Estimated by a model fitted to DFT

cubic PdGa(110)/hexagonal BaAgSb(10-10) junction
functional: ML-predicted r2SCAN+rVV10
remark: this method failed a lab check: work of separation
work of separation: 1.41 J/m²

I4/mmm TaNi2(001) on Cmmm BiTi8O7(010)
functional: ML-predicted r2SCAN+rVV10
work of separation: 2.89 J/m²

tetragonal dicobalt boride (211)/tetragonal NbIr(100) junction
functional: ML-predicted r2SCAN+rVV10
work of separation: 4.55 J/m²

cubic K2Pt(110)/cubic gadolinium oxide (110) junction
functional: ML-predicted r2SCAN+rVV10
work of separation: 1.49 J/m²

Fm-3m Cu(100) on I41/a SrMoO4(001)
functional: ML-predicted r2SCAN+rVV10
remark: this method failed a lab check: work of separation
work of separation: 0.68 J/m²

tetragonal Sr3Ti2O7(001)/tetragonal barium molybdate (001) junction
functional: ML-predicted r2SCAN+rVV10
work of separation: 0.86 J/m²

cubic Sc3InN(100)/cubic tantalum(110) junction
functional: ML-predicted r2SCAN+rVV10
work of separation: 3.11 J/m²

rhombohedral barium titanate (11-20)/tetragonal silver indium sulfide (110) junction
functional: ML-predicted r2SCAN+rVV10
work of separation: 1.09 J/m²

Pm-3m LaCd(110) on F-43m GaP(110)
functional: ML-predicted r2SCAN+rVV10
remark: this method failed a lab check: work of separation
work of separation: 2.02 J/m²

cubic lanthanum dihydride (111)/hexagonal titanium monoselenide (10-10) junction
functional: ML-predicted r2SCAN+rVV10
work of separation: 1.21 J/m²

tetragonal V3B2(110)/cubic platinum(100) junction
functional: ML-predicted r2SCAN+rVV10
work of separation: 6.4 J/m²

cubic nickel monoaluminide (110)/cubic Sr3SnO(100) junction
functional: ML-predicted r2SCAN+rVV10
work of separation: 1.61 J/m²